Surrogate-model predictions

Within ML-estimated hybrid DFT (HSE06), Ta_Hf–Li_Zr in monoclinic HZO (HfZrO₄) (space group Pc) (alloy with ordered site occupancy) is found to have an E_bind (energy cost of separating the pair) for neutral pair from neutral constituents of 3.98 eV. Within ML-estimated hybrid DFT (HSE06), Ca_Sn–As_O in tetragonal rutile tin dioxide is found to have an E_bind (energy cost of separating the pair) for As_O⁺¹ + Ca_Sn⁻² ⇌ (As_O-Ca_Sn)⁻¹ of 1.42 eV. B on Ga's site next to Sc on Ga's site in zinc-blende GaP (space group F-43m) was studied in ML-predicted hybrid DFT (HSE06), where its E_bind (energy cost of separating the pair) for Fermi level in the middle of the gap equals 0.09 eV. Within ML-predicted hybrid DFT (HSE06), I_O–B_Ga in β-gallium(III) oxide is found to have an E_bind (energy cost of separating the pair) for B_Ga⁰ + I_O⁺¹ ⇌ (B_Ga-I_O)⁺¹ of 1.07 eV. Within ML-predicted hybrid DFT (HSE06), Li_Al–C_O in sapphire (aluminum oxide) is found to have an E_bind (energy cost of separating the pair) for neutral pair from neutral constituents of 5.65 eV. A vanadium interstitial paired with a Cl interstitial in diamond cubic silicon was studied in ML-hybrid DFT (HSE06), where its E_bind (energy cost of separating the pair) for Clᵢ⁺¹ + vanadiumᵢ⁰ ⇌ (Clᵢ-vanadiumᵢ)⁺¹ equals 1.07 eV. La on Hf's site next to interstitial N in monoclinic HfO2 (space group P21/c) was studied in ML-hybrid DFT (HSE06) (remark: shallow levels aren't counted), where its ε(-4/-2) − Ev equals 3.92 eV. P on Zn's site next to interstitial Li in wurtzite ZnO (space group P63mc) was studied in ML-predicted hybrid DFT (HSE06), where its E_bind (energy cost of separating the pair) for Fermi level at the conduction band minimum equals -0.33 eV. Bi_C–Al_C in cubic carbon (C) (space group Fd-3m) was studied in ML-predicted hybrid DFT (HSE06), where its E_bind (energy cost of separating the pair) for Fermi level at the valence band maximum equals 2.94 eV. Cuᵢ–C_La in A-type lanthana was studied in ML-predicted hybrid DFT (HSE06) (remark: shallow levels aren't counted), where its ε(-4/-3) − Ev equals 4.16 eV. Within ML-predicted hybrid DFT (HSE06), Nᵢ–Clᵢ in wurtzite gallium nitride (space group P6₃mc) is found to have an E_bind (energy cost of separating the pair) for Clᵢ⁺¹ + Nᵢ⁺¹ ⇌ (Clᵢ-Nᵢ)⁺² of 0.37 eV. Within ML-estimated hybrid DFT (HSE06), Y_Zr–Li_Zr in baddeleyite (zirconium dioxide) is found to have an E_bind (energy cost of separating the pair) for neutral pair from neutral constituents of 1.25 eV. Within ML-predicted hybrid DFT (HSE06), Zn_Al–C_N in wurtzite aluminum nitride (space group P6₃mc) (remark: shallow levels aren't counted) is found to have an ε(+2/+3) − Ev of 0.95 eV. Within estimated hybrid DFT (HSE06), V_Si–Nb_Hf in tetragonal hafnium silicate (HfSiO₄) (space group I4₁/amd) (remark: shallow levels aren't counted) is found to have an Ec − ε(-5/-4) of 0.5 eV. Within ML-predicted hybrid DFT (HSE06), Hᵢ–Y_Ga in zinc blende gallium arsenide (space group F-43m) is found to have an E_bind (energy cost of separating the pair) for Y_Ga⁰ + Hᵢ⁻¹ ⇌ (Y_Ga-Hᵢ)⁻¹ of 0.36 eV. Fe migration by the interstitial mechanism in GeO2 (space group P3121) (α-quartz, charge 0) was studied in ML-estimated DFT (r2SCAN), where its migration barrier equals 0.42 eV. Within surrogate hybrid DFT (HSE06), Fᵢ–Ba_Al in B3 aluminum arsenide is found to have an E_bind (energy cost of separating the pair) for Ba_Al⁰ + Fᵢ⁺¹ ⇌ (Ba_Al-Fᵢ)⁺¹ of 0.75 eV. Within ML-estimated hybrid DFT (HSE06), Sn on Si's site next to interstitial H in β-Si3N4 (space group P63/m) (remark: shallow levels aren't counted) is found to have an ε(-1/+1) − Ev of 2.87 eV. B on W's site next to Mo on W's site in 2H-WS2 (space group P63/mmc) was studied in ML-predicted hybrid DFT (HSE06) (remark: shallow levels aren't counted), where its ε(-3/-2) − Ev equals 1.26 eV. Within ML-predicted hybrid DFT (HSE06), Nᵢ–Au_Si in 4H-silicon carbide is found to have an E_bind (energy cost of separating the pair) for Au_Si⁻¹ + Nᵢ⁰ ⇌ (Au_Si-Nᵢ)⁻¹ of 1.57 eV. Nᵢ–Lu_Y in cubic yttria (space group Ia-3) was studied in ML-predicted hybrid DFT (HSE06) (remark: shallow levels aren't counted), where its ε(-3/-2) − Ev equals 4.39 eV. Within ML-estimated hybrid DFT (HSE06), F on O's site next to interstitial O in bixbyite In2O3 (space group Ia-3) is found to have an E_bind (energy cost of separating the pair) for F_O⁺¹ + Oᵢ⁰ ⇌ (F_O-Oᵢ)⁺¹ of 0.21 eV. Within ML-predicted hybrid DFT (HSE06), a vanadium interstitial paired with an O vacancy in alpha-quartz silica (remark: shallow levels aren't counted) is found to have an ε(+1/+2) − Ev of 3.06 eV. Cu on Ca's site next to In on Ca's site in CaF2 (space group Fm-3m) was studied in ML-estimated hybrid DFT (HSE06), where its E_bind (energy cost of separating the pair) for Cu_Ca⁻¹ + In_Ca⁺¹ ⇌ (Cu_Ca-In_Ca)⁰ equals 0.63 eV. Oᵢ–Clᵢ in zinc blende boron nitride was studied in ML-hybrid DFT (HSE06) (remark: shallow levels aren't counted), where its ε(-1/+1) − Ev equals 3.32 eV. Within surrogate hybrid DFT (HSE06), C diffusing interstitially in zinc blende ZnTe (charge state 0) is found to have a migration barrier of 0.72 eV. Sb diffusing interstitially in rutile titanium dioxide (charge state +1) was studied in estimated DFT (r2SCAN), where its migration barrier equals 1.16 eV. Zn_Ge–Ga_Ge in germanium-I was studied in estimated hybrid DFT (HSE06) (remark: shallow levels aren't counted), where its ε(-2/-1) − Ev equals 0.27 eV.